Output of a DFT surrogate (not simulated directly)

compound & space group & case & method & remark & result \\
\hline
In$_{0.1875}$Ga$_{0.8125}$As$_{0.25}$Sb$_{0.75}$/Ga$_{0.125}$Al$_{0.875}$Sb heterostructure, (001) orientation, at the in-plane lattice constant of In$_{0.8125}$Ga$_{0.1875}$As & - & - & ML-HSE06 with spin–orbit coupling & this method failed a lab check & valence-band edge of the first layer above that of the second layer 0.25 eV \\
glassy As$_{55}$Se$_{40}$S$_5$ & - & - & ML-r2SCAN+D3 & a learned potential made the glass & ΔE$_f$ 0.02 eV atom⁻¹ \\
MgTiO$_3$(0001)/Cr(110) interface & - & - & ML-r2SCAN+rVV10 with HSE06 band edges & - & Schottky barrier height for electrons 0.70 eV \\
glassy (Nb$_2$O$_5$)$_{0.78}$(B$_2$O$_3$)$_{0.22}$ & - & - & ML-r2SCAN with HSE06's shift & a learned potential made the glass; this method failed a lab check & estimated Tauc gap energy E$_T$ 4.20 eV \\
GeSb2Se7 & P-1 & - & ML-r2SCAN+rVV10 & - & estimated E$_g$ 1.22 eV \\
NbO(AsO$_4$) & Pna2$_1$ & - & ML-DFT (r2SCAN) & - & effective hole mass 4.7 m₀ \\
TaC on top of AlN(0001) & - & - & ML-r2SCAN with HSE06 band edges & this method failed a lab check & Schottky barrier height for electrons 1.99 eV \\
glassy 68.8HfO$_2$·27.1MgO·4.2Nb$_2$O$_5$ & - & - & ML-r2SCAN+rVV10 & a learned potential made the glass & Young's modulus of elasticity 140 GPa \\
B13H22C10N6 & C2/c & - & ML-r2SCAN+rVV10 & - & estimated E$_g$ 3.26 eV \\
Sr$_3$LaMnCrO$_8$ & Amm2 & - & ML-r2SCAN+U and HSE06 & - & static ε$_r$ 18.8 \\
P6/mmm SrPd5(0001) on P21/c NdS2(100) & - & - & ML-r2SCAN+rVV10 & this method failed a lab check & ideal work of separation (W$_{sep}$) 1.98 J m-2 \\
rutile-structured TiO$_2$(101)/AgMg(110) interface & - & - & ML-r2SCAN+rVV10 & this method failed a lab check & separation work 1.37 J m-2 \\
apatite Ca$_5$P$_3$O$_{12}$F(10-11) on cubic PtP$_2$(110), fit 2 & - & - & ML-r2SCAN+rVV10 with HSE06 band edges & - & valence-band edge of the film above that of the substrate -2.77 eV \\
C4H6MgO6 & P-1 & - & ML-r2SCAN+rVV10 & - & electron effective mass m* 4.7 m₀ \\
BaLi$_2$HfCdF$_{10}$ & P2$_1$/c & - & ML-hybrid DFT (HSE06) & - & estimated E$_g$ 7.93 eV \\
BaSr2GaO4F & I4/mcm & F vacancy & ML-DD-RSH-CAM & further charges may be stable & donor level (+1/0) above E$_v$ 4.82 eV \\
monolayer MoS2 on 1T-TaS2 & - & - & ML-r2SCAN+rVV10 & - & rigid work of separation 0.31 J m-2 \\
FrZn$_2$F$_6$ & P-31m & - & ML-DFT (r2SCAN) & without LO-TO splitting & highest phonon wavenumber at q = 0 (without LO–TO splitting) 452 1/cm \\
Fm-3m CaTe(100) on Fm-3m LiBr(100) & - & - & ML-r2SCAN+rVV10 & this method failed a lab check & ideal work of separation (W$_{sep}$) 0.37 J m-2 \\
fergusonite GdNbO$_4$(010) on cubic Rb$_2$TeCl$_6$(100) & - & - & ML-r2SCAN+rVV10 with HSE06 band edges & 4f levels left out & valence-band edge of the film above that of the substrate -1.33 eV \\
Ga$_{0.625}$In$_{0.375}$As/In$_{0.6875}$Ga$_{0.3125}$As$_{0.125}$P$_{0.875}$ heterostructure, (001) orientation, at the in-plane lattice constant of GaAs & - & - & ML-HSE06 with spin–orbit coupling & this method failed a lab check & conduction-band edge of the second layer above that of the first layer 0.25 eV \\
TmNbMo$_3$Pt$_2$W$_8$ & C2/m & - & ML-DFT (r2SCAN) & 4f levels left out & estimated E$_g$ 0.00 eV \\
trigonal CaI$_2$(0001)/β-W(111) interface & - & - & ML-r2SCAN+rVV10 & this method failed a lab check & ideal work of separation (W$_{sep}$) 0.69 J m-2 \\
(201) Sc$_{27}$MnN$_{15}$O$_{10}$ surface & Cm & - & ML-r2SCAN+rVV10 & - & surface energy 1.81 J m-2 \\
Ba$_7$Hf(BO$_3$)$_6$ & R-3 & K$_{Ba}$ & ML-DD-RSH-CAM & further charges may be stable & acceptor level (0/-1) above E$_v$ 2.24 eV \\
CsYCdSe$_3$ & I4mm & - & ML-DFT (r2SCAN) & - & r2SCAN high-frequency relative permittivity 5.03 \\
Sr$_3$YTi$_2$O$_8$ & P1 & - & ML-r2SCAN+U & - & shear modulus G 68 GPa \\
Fe$_2$Co$_3$Ni$_{17}$Ir & Amm2 & - & ML-DFT (r2SCAN) & - & plasma frequency 4.77 eV \\
Mg$_2$BN$_2$Br & P-6m2 & - & ML-hybrid DFT (HSE06) & - & estimated E$_g$ 3.75 eV \\
CaZrN$_2$ & R-3m & - & ML-r2SCAN, quasi-harmonic to first order & - & mean linear thermal expansion coefficient at 300 K from r2SCAN 9.8 10⁻⁶/K \\
BaAg2Se2 & I4/mmm & - & ML-r2SCAN+rVV10 & - & electron effective mass m* 0.203 m₀ \\
antifluorite Li$_2$O(111) on orthorhombic LaAsTe(001), fit 2 & - & - & ML-r2SCAN+rVV10 with HSE06 band edges & - & valence-band edge of the film above that of the substrate -2.74 eV \\